crystal, symmetry, system, method, remark, result
cubic SnS, "P2_13, No. 198", H_{i} center, "an ML model of the study of a defect (r2SCAN+rVV10, against HSE06's band edges)", further charges may be stable, "formation energy of the defect with the Fermi level at mid-gap, under growth conditions that favour it 1.48 eV"
rhombohedral Y3InO6, "R-3, No. 148", "Fe_{In} center, under the most favorable growth conditions for the defect", ML-r2SCAN with HSE06 band edges, further charges may be stable, formation energy for EF in the middle of the band gap 0.35 eV
orthorhombic Ag3NbSe2S2, "Cmm2, No. 35", "N_{S} center, under the most favorable growth conditions for the defect", ML-r2SCAN+rVV10 with HSE06 band edges, further charges may be stable, formation energy for EF in the middle of the band gap 2.88 eV
FeS2, Pnnm, "S vacancy, in the growth that favours it most", ML-r2SCAN with HSE06 band edges, further charges may be stable, formation energy for EF in the middle of the band gap 3.28 eV
cubic CaO, "Fm-3m, No. 225", "F_{O} center, under the most favorable growth conditions for the defect", ML-r2SCAN with HSE06 band edges, further charges may be stable, formation energy for EF in the middle of the band gap -1.19 eV
Ca3Al5Ge3O12F5, C2/c, "Ge vacancy, in the growth that favours it most", ML-r2SCAN with HSE06 band edges, further charges may be stable, formation energy for EF in the middle of the band gap 3.95 eV
monoclinic Ba2GeAs2, "P2_1/c, No. 14", "O_{As} center, under the most favorable growth conditions for the defect", ML-r2SCAN+rVV10 with HSE06 band edges, further charges may be stable, formation energy for EF in the middle of the band gap 1.61 eV
orthorhombic Ag2SnGeS4, "Pmn2_1, No. 31", "Si_{Ge} center, under the most favorable growth conditions for the defect", ML-r2SCAN with HSE06 band edges, further charges may be stable, formation energy for EF in the middle of the band gap 0.07 eV
orthorhombic NaAlSe2, "Pna2_1, No. 33", "Al_{Na} center, under the most favorable growth conditions for the defect", ML-r2SCAN+rVV10 with HSE06 band edges, further charges may be stable, formation energy for EF in the middle of the band gap 1.25 eV
Sr2CaMg4Cd2Se9, Imm2, "Ca vacancy, in the growth that favours it most", ML-r2SCAN+rVV10 with HSE06 band edges, further charges may be stable, formation energy for EF in the middle of the band gap 0.80 eV
antifluorite Li2O, -, "In_{Li} center, under the most favorable growth conditions for the defect", ML-r2SCAN with HSE06 band edges, further charges may be stable, formation energy for EF in the middle of the band gap 2.89 eV
monoclinic AgGaTeSe, "Cc, No. 9", "Si_{Ga} center, under the most favorable growth conditions for the defect", ML-r2SCAN+rVV10 with HSE06 band edges, further charges may be stable, formation energy for EF in the middle of the band gap 0.65 eV
monoclinic Hg2Ge2AsP3, "C2, No. 5", B_{i} center, "an ML model of the study of a defect (r2SCAN, against HSE06's band edges)", further charges may be stable, "formation energy of the defect with the Fermi level at mid-gap, under growth conditions that favour it 2.93 eV"
Sc2S3, R-3c, "interstitial S, in the growth that favours it most", ML-r2SCAN with HSE06 band edges, further charges may be stable, formation energy for EF in the middle of the band gap 1.34 eV
tetragonal Ag2CdSnTe4, "I-42m, No. 121", "V_{Ag} center, under the most favorable growth conditions for the defect", ML-r2SCAN+rVV10 with HSE06 band edges, further charges may be stable, formation energy for EF in the middle of the band gap 0.22 eV
tetragonal ZnSiSb2, "I-42d, No. 122", "Zn_{Sb} center, under the most favorable growth conditions for the defect", ML-r2SCAN+rVV10 with HSE06 band edges, further charges may be stable, formation energy for EF in the middle of the band gap 1.52 eV